Machine-learning estimates, not calculations

According to estimated r²SCAN+rVV10, Pa-3 PtAs2(110) on C2/m SrBi2O4(100) has an ideal work of separation of 0.52 J/m². According to estimated r²SCAN+rVV10, I4/mcm Pt3Ge(101) on P6222 NbGe2(0001) has an ideal work of separation of 3.4 J/m². According to estimated r²SCAN+rVV10, Pm-3m TaIr3(100) on Pm-3m TlBr(110) (remark: this method failed a lab check: work of separation) has an ideal work of separation of 1.27 J/m². According to estimated r²SCAN+rVV10, Pnma MoGe2(101) on P-3m1 ZrTe2(0001) has an ideal work of separation of 0.86 J/m².